# Estimates from a network trained on simulations for materials that may not exist (not calculations)

Crystal, Space group, Method, Δn (long-wavelength limit)
K₄BaP₆O₁₈, P31c, ML-r2SCAN shifted to the HSE06 gap, 0.0095
SrRuTeO₆, P312, ML-r2SCAN shifted to the HSE06 gap, 0.28
BaMoF₆, P312, ML-r2SCAN+U shifted to the HSE06 gap, 0.0247
YInTeO6, P-31c, ML-r2SCAN shifted to the HSE06 gap, 0.053
ReVF₆, R-3, ML-r2SCAN+U shifted to the HSE06 gap, 0.031
PV(BO3)2, P-1, ML-r2SCAN+U shifted to the HSE06 gap, 0.142
Pb₃CdSe₄, R-3m, ML-r2SCAN+rVV10 shifted to the HSE06 gap, 0.045
CaSrBr4, Cmmm, ML-r2SCAN+rVV10 shifted to the HSE06 gap, 0.034